Machine-learning estimates, not calculations

VN(100) covered by Bi(01$\bar{1}$2) by ML-r2SCAN+rVV10 => work per unit area to separate the interface into two free surfaces 0.88 J m-2
P21/c Pd7Se2(100) on C2/c Pd5B2(100) by ML-r2SCAN+rVV10 => work per unit area to separate the interface into two free surfaces 3.31 J m-2
Mg(0001)/ZrSiO$_{4}$(101) (zircon type) by ML-r2SCAN+rVV10 (remark: this method failed a lab check: a work of adhesion's change between two substrates) => reversible work per unit area to separate the interface into two free surfaces 1.28 J m-2
RbI(110) covered by YPt$_{3}$(111) by ML-r2SCAN+rVV10 (remark: this method failed a lab check: work of separation) => work per unit area to separate the interface into two free surfaces 0.62 J m-2
Pnma Ir3Si4(100) on Pnma NiGe(101) by ML-r2SCAN+rVV10 => work per unit area to separate the interface into two free surfaces 3.02 J m-2
Im-3m Nb(110) on Cmmm Ta5B6(010) by ML-r2SCAN+rVV10 => work per unit area to separate the interface into two free surfaces 5.89 J m-2
AlSb(111)B covered by Ni$_{3}$B(010) by ML-r2SCAN+rVV10 (remark: this method failed a lab check: work of separation) => work per unit area to separate the interface into two free surfaces 2.83 J m-2
Hf(0001)/Li$_{2}$CO$_{3}$(001) (zabuyelite type) by ML-r2SCAN+rVV10 (remark: this method failed a lab check: a work of adhesion's change between two substrates) => reversible work per unit area to separate the interface into two free surfaces 0.48 J m-2
InP(111)B covered by Sr$_{2}$NI(0001) by ML-r2SCAN+rVV10 => work per unit area to separate the interface into two free surfaces 0.22 J m-2
La(111) on BeAl2O4(100) (olivine structure) by ML-r2SCAN+rVV10 (remark: this method failed a lab check: a work of adhesion's change between two substrates) => reversible work per unit area to separate the interface into two free surfaces 2.46 J m-2
F-43m NiMnSb(111) on P6222 TaGe2(10-11) by ML-r2SCAN+rVV10 => work per unit area to separate the interface into two free surfaces 2.95 J m-2
Pm-3m BaZrO3(100) on R-3m KSmS2(0001) by ML-r2SCAN+rVV10 => work per unit area to separate the interface into two free surfaces 0.59 J m-2
KF(100) covered by DyNiSb(110) by ML-r2SCAN+rVV10 => work per unit area to separate the interface into two free surfaces 0.58 J m-2
CdF$_{2}$(111) covered by PbSe(111) by ML-r2SCAN+rVV10 => work per unit area to separate the interface into two free surfaces 0.38 J m-2
Fe$_{2}$B(001) covered by Hf$_{3}$Si$_{2}$(100) by ML-r2SCAN+rVV10 => work per unit area to separate the interface into two free surfaces 4.26 J m-2
Ge$_{4}$As$_{2}$Te$_{7}$(0001) covered by BaCu$_{2}$Se$_{2}$(100) by ML-r2SCAN+rVV10 => work per unit area to separate the interface into two free surfaces 0.63 J m-2